Surrogate-model predictions

Calculations on an orthorhombic YGe3(010)/monoclinic ZrSe3(101) stack with ML-estimated r2SCAN+rVV10 (remark: this method failed a lab check: work of separation) yield an ideal work of separation (W_sep) of 2.9 J/m².
With ML-estimated r2SCAN+rVV10, we obtain for an orthorhombic Y3Ge5(001)/cubic RuAl(100) stack an ideal work of separation (W_sep) of 5.5 J/m².